Task: estimate the ML-DFT-r2SCAN result for Gd3Si5 on ZnTe(110).
Answer: interface energy -0.1 J/m²

Task: estimate the ML-DFT-r2SCAN result for intermetallic YPt3Al2 (Imma, No. 74).
Answer: estimated band gap 0.0 eV

Task: estimate the ML-r2SCAN+rVV10 with HSE06 band edges result for a film of Nb(110) on GeO2(110) (rutile type).
Answer: electron barrier 0.5 eV

Q: What does ML-BEEF-vdW, on RPBE's structures give for the (0001) nickel(II) selenide surface (P63/mmc, No. 194)?
A: The adsorption energy of H by BEEF-vdW is 0.1 eV.

Q: What does ML-r2SCAN+rVV10 with HSE06 band edges give for MnPt(101) on top of BaCu2O2(100) (remark: this method failed a lab check)?
A: The electron barrier is 1.0 eV.

Task: estimate the ML model of a learned potential result for Ga4S46Se7Si14Te29 glass.
Answer: density 3.4 g/cm³

Q: What does ML-DFT-r2SCAN give for intermetallic TiNi2Hg (P3m1, No. 156)?
A: The plasma frequency is 3.6 eV.

Q: What does ML-DFT-r2SCAN give for amorphous SiO2/HfO2 with an oxide layer of Te, at 10.9×10¹⁴ cations/cm² (remark: a learned potential made the glass; this method failed a lab check; the HfO2 is largely crystalline)?
A: The threshold shift is -0.91 V.

Q: What does ML-r2SCAN, quasi-harmonic to first order give for titanium aluminum oxide (Ti3Al2O) (P4132, No. 213)?
A: The mean linear thermal expansion at 300 K by r2SCAN is 8 10⁻⁶/K.

Task: estimate the ML-DFT-r2SCAN result for Ca2ZnN2 (P-1).
Answer: estimated band gap 1.0 eV

Q: What does ML-DFT-r2SCAN give for Ta2Ga (I4/mcm)?
A: The formation energy is -0.3 eV/atom.

Task: estimate the ML-DFT-r2SCAN result for the (110) intermetallic ZnAlNi surface (P213, No. 198).
Answer: work function 4.4 eV